Estimates, from a fitted model

# ML-estimated high-frequency dielectric constant; ML-estimated Debye temperature [K]; ML-estimated volume per atom V₀ [Å³ per atom]; ML-estimated bulk modulus K [gigapascals]; ML-estimated static relative permittivity
indium gallium nitride (In0.27Ga0.73N) 5.4 540 12.44 170 10.5
yttrium lutetium fluoride (Y0.1Lu0.9F3) 2.4 352 12.28 100 9.8
aluminum indium nitride (Al0.91In0.09N) 4.3 832 10.86 200 9.7
EuO3Y 4.0 421 14.49 150 18.5
sodium magnesium phosphide (NaMgP) 6.0 432 21.4 42 12.6
AgRhSiO4 (Imma, orthorhombic) 4.9 391 11.19 160 9.4
Gd2Ge2H2Ga2O11 3.5 447 11.14 130 12.3
Ba2Hg2Fe12S22 9 266 20.5 46 17.8
vanadium iron oxide (V2Fe4O11) 5.6 521 11.55 130 16.1
cesium yttrium oxide (CsYO2) 3.7 338 18.43 80 15.9
titanium lithium niobium oxide (TiLiNbO5) 4.6 543 11.91 110 27.6
KNdS1.99O0.01 4.6 283 27.5 44 11.2
Rb3Cu3IF14 2.2 232 16.05 27 5.7
Al0.12Ga0.38In0.35Rh0.15P 11 347 20.4 90 16.9
Ni2SiS4 8 388 16.51 90 10.7
silver vanadium oxide (AgV2O5) 6.0 355 11.93 90 16.6
ReMo0.1Cl3.9 4.6 149 25.1 14 5.2
iron copper chromium sulfide (Fe0.9Cu0.1Cr2S4) 12 379 17.73 80 20.8
rubidium magnesium tungsten oxide (Rb4MgW3O12) 3.0 252 17.52 40 8.3
YbScO3 4.0 496 12.00 180 23.1
vanadium iron cadmium oxide (V6Fe4Cd3O24) 4.6 415 13.05 90 12.8
TbTeO3 (Pnma, orthorhombic) 4.3 317 15.11 100 14.3
ZnCr3SbSe7 11 248 21.8 65 16.1
Hf2ON2 6.2 403 12.50 210 19.6